## Zr(10-11) on a cubic LaAlO3(110) substrate
ML-r2SCAN+rVV10 results
remark: this method failed a lab check
work of separation: 2.30 J/m^2

## YThGe2 (Pnma, #62), (101) surface
ML-r2SCAN+rVV10 results
work function Φ: 3.21 eV

## BaMn(AsO3)2 (R-3)
ML-r2SCAN+U and HSE06 results
electronic contribution to the dielectric constant: 3.17

## Bi3BaO4SeI (P4/nmm, #129), temperature: 300 K
ML-r2SCAN meta-GGA results
isotopically pure lattice thermal conductivity: 2.22 W m-1 K-1

## InAs/AlSb0.25As0.75 heterojunction on InAs(001)
ML-HSE06+SOC results
remark: this method failed a lab check
VBM of InAs relative to AlAs0.75Sb0.25: 0.02 eV

## B2AsSb (P-4m2), at 300 K
ML-r2SCAN meta-GGA results
isotopically pure lattice thermal conductivity: 245 W m-1 K-1

## GaNb4S8 (F-43m)
ML-r2SCAN meta-GGA results
bulk modulus B: 85 GPa

## CaTi0.75Sn0.25O3/Sr0.5Pb0.5Hf0.25Ti0.75O3 heterojunction on YInO3(001)
an ML model of a dielectric-dependent hybrid+SOC results
remark: this method failed a lab check
CBM of Sr0.5Pb0.5Hf0.25Ti0.75O3 relative to CaSn0.25Ti0.75O3: -0.22 eV

## HfSr2O4 (Pbam, #55), strontium vacancy migration, ion charge: 2, path: the easiest
ML-HSE06 on a learned potential's paths results
migration energy barrier: 0.62 eV

## Mn2Sc6N7 (P-1, #2)
ML-r2SCAN meta-GGA results
bulk modulus B: 177 GPa

## RuCo2Ga6Mg2 (P21/c, #14), diffusion of interstitial magnesium, path: the easiest
ML-r2SCAN on a learned potential's paths results
migration energy barrier: 0.50 eV

## BeHg2Se3 (Cmc21, #36), (110) surface, from the bulk band edges
ML-r2SCAN+rVV10 results
ionization potential (IP): 5.60 eV